Estimated by a model fitted to DFT

Q: What does surrogate r2SCAN+rVV10 give for Ga (010) on top of Si-terminated Mo₅Si₃ (110) (remark: this method has passed no lab check, and failed one on pairs that react)?
A: The ideal work of separation is 1.96 J/m2.